Estimated by a model fitted to DFT

zinc-blende GaAs, Zr on Ga's site next to Zr on Ga's site by ML-HSE06 -> binding energy (positive if they attract) (Zr_Ga(+1) + Zr_Ga(+1) + 2 e⁻ → Zr_Ga–Zr_Ga(0)) -0.08 eV
4H-SiC, nearest-neighbor pair of a Cr atom at an interstitial site and the Si vacancy by ML-HSE06 (remark: shallow levels aren't counted) -> +1/0 level below the conduction band minimum 2.23 eV
diamond-cubic Ge, indium substituting for germanium next to a nickel atom at an interstitial site by estimated HSE06 -> pair binding energy (In_Ge(-1) + Ni_i(0) → In_Ge–Ni_i(-1)) 0.08 eV
hafnon, HfSiO4, Si_O-K_i complex by ML-HSE06 -> stabilization energy of the pair in Si_O(+4) + K_i(+1) → Si_O–K_i(+5) -0.54 eV
wurtzite ZnO, complex of substitutional F on the O sublattice and N in place of one O atom by estimated HSE06 (remark: shallow levels aren't counted) -> transition level for +4/+1 relative to the VBM 0.04 eV
Si2N2O (Cmc21), first-neighbour pair formed by one Mo atom in place of a host Si atom and an interstitial Fe atom by ML-estimated HSE06 -> defect-pair binding energy for Mo_Si(0) + Fe_i(+1) → Mo_Si–Fe_i(+1) 0.58 eV
rutile TiO2, interstitial F atom carrying total charge +1 by ML-estimated r2SCAN -> migration barrier 1.55 eV
zinc-blende ZnS, C on S's site next to Ga on Zn's site by estimated HSE06 -> binding energy of the +1 complex 0.38 eV
rutile SnO2 (P42/mnm), F-on-O substitution and Te occupying one O site side by side by ML-predicted HSE06 (remark: shallow levels aren't counted) -> thermodynamic +5/+3 level above the valence band 0.37 eV
zinc-blende ZnTe, vacancy-assisted Sr on Zn sites (with V_Zn) with charge -2 by estimated HSE06 -> hopping barrier for long-range diffusion 1.67 eV
Hf0.5Zr0.5O2 in hafnia's polar orthorhombic form, with Hf and Zr in alternate (001) planes, F_O-P_Hf complex by ML-predicted HSE06 -> pair binding energy for a Fermi level at the conduction band's bottom 1.22 eV
tetragonal SrTiO3 (I4/mcm), F_O-Fe_Ti pair by ML-HSE06 (remark: shallow levels aren't counted) -> transition level above valence band (0/-1) 3.01 eV
rhombohedral LaAlO3, extra, interstitial Cu atom next to a N_i interstitial by surrogate HSE06 (remark: shallow levels aren't counted) -> +1/0 level, VBM-referenced 2.57 eV
diamond (C), oxygen interstitial beside a Cu_i interstitial by estimated HSE06 -> binding energy (positive if they attract) (between neutral defects) 1.48 eV
crystalline InGaZnO4, with Ga and Zn ordered in rows, Sn_Zn-Be_i pair by surrogate HSE06 -> E_B (neutral) -0.08 eV
zinc-blende InP, interstitial Li in the first coordination shell of the Zn_In substitutional defect by estimated HSE06 -> binding energy of the neutral pair 1.79 eV